Estimates, from a fitted model

Columns: ML-estimated bandgap [electron volts]; ML-estimated bulk modulus [GPa]; ML-estimated atomic volume Ω [Å³]; ML-estimated point of fusion [kelvin]; ML-estimated thermal conductivity [W/m·K]
Cd2In3Ag3S8 | 1.91 53 24 1206 1.12
CdO0.96F0.04 | 2.60 150 13.1 1598 6.0
IrNa3ClO4 | 1.48 38 15.4 920 2.17
C6O10Sr [Pc] | 4.58 24 13.6 625 2.50
Zn0.926Al0.066Te0.2016S0.8064 | 2.85 73 21 1635 3.72
Sn0.31Ge0.69Bi2Te4 | 0.20 35 32 817 0.67
Cd0.9Zn0.1Cu2GeS4 | 1.99 77 19.8 1247 2.21
Rb2TeI4Br2 [Fm-3m] | 1.49 14 41 787 0.437
Fe4Ti3O12 | 1.90 190 10.7 1764 5.8
YEuO3 | 3.92 150 14.5 2487 4.54
Zn1.3Mn1.7S4 | 1.54 77 18.8 1317 2.46
LiMg0.9Zn0.1Bi [F-43m] | 0.42 37 25 970 3.56
Dy2EuS4 [Pnma] | 1.77 71 24 1900 1.51
Zn0.99Eu0.01Te | 2.27 49 28 1521 9.4
K0.4Cs3.6HgSe4HO0.5 | 1.73 16 34 748 0.328
ZnIn2Se1.77Te2.23 | 1.55 35 30 1189 1.86